HfZrCo2Ir2Zn2 (P-4m2) / ML-r²SCAN / log moment slope with log volume: 2.76
NdEuCuS3 (Pnma) / ML-r²SCAN / electron mass (along c): 1.18 m_e
Li2PtSe2 (Immm) / ML-r²SCAN / predicted least direct gap: 1.43 eV
Cu2SnRuO5 (P63/mmc) / ML-r²SCAN / lead of parallel spins over the best other order: -15 meV per magnetic atom
rhombohedral ScCl3(0001)/rhombohedral CuRhO2(10-14) heterostructure / ML-r2SCAN+rVV10 with HSE06 band edges / conduction offset (film less substrate): -0.11 eV
C14H24Cl12MnN8Pa6 (Fm-3m) / ML-r2SCAN+rVV10 and HSE06 / strongest infrared line: 1090 cm-1
LiAg4Te6As2Au2 (P-3m1) / ML-r²SCAN / reflectance (450 nm): 47.4 %
Sc8As3PtO3 (P6/mmm) / ML-r²SCAN / absorption of a small sphere in water (700 to 1350 nm): 9.8 μm²/μm³
(010)-oriented SrAl2O4 surface (Cccm), from the bulk band edges / ML-r2SCAN+rVV10 / electron affinity: 0.23 eV
BaCa3Ge2As6Ir6Rh2 (P4/mmm) / ML-r²SCAN / reflectance (650 nm): 47.5 %
In3RhGa3Sn2 (P-62m) / ML-r²SCAN / predicted band gap with spin-orbit coupling: 0.00 eV
Ca3Si4P6 (P21/m), phosphorus vacancy, in the growth that favours it most / ML-r2SCAN with HSE06 band edges (remark: further charges may be stable) / formation energy with Fermi level at valence band top (charge -1): 2.96 eV
Fe2Ni2PdAu2 (Fd-3m) / ML-r²SCAN / magnetisation: 0.988 T
Cu3Br4 (I41/amd) / ML-r2SCAN+rVV10 / resistivity times mean free path: 36.7 ×10⁻¹⁶ Ω m²
melt-quenched amorphous Sn19Ge22As39Te20 / ML-r2SCAN+rVV10 (remark: a learned potential made the glass) / mean bond length: 2.661 Å
IrPtCuIn (F-43m) / ML-r²SCAN / interband ε2 (0.75 eV): 26.9
C10H10FTeO3S (P-1) / ML-r2SCAN+rVV10 / distance to the next valence band: 0.340 eV
Ba2ZrO4 (I4/mmm), hydrogen interstitial / ML-r2SCAN, against HSE06's band edges / defect's deepest level, from the nearer band edge: 1.23 eV
YbAgSb (Pnma) / ML-r2SCAN+rVV10 / hydrostatic bulk modulus: 63 GPa
CaMgH4 (C2/c) / ML-r²SCAN / distance to the next conduction band: 0.46 eV
Ba5Sn3S6O32 (C2/m) / ML-r²SCAN / isochoric specific heat at 298 K: 0.453 J/(g K)
Ba9Sn4O (P21) / ML-r²SCAN / predicted gap slope with log volume: 0.61 eV
Mg3PtGa2 (Cmmm) / ML-r²SCAN / interband ε2 (1.25 eV): 32.9
Sr3Mg2Zn7 (Cmmm) / ML-r²SCAN / Poisson ratio: 0.314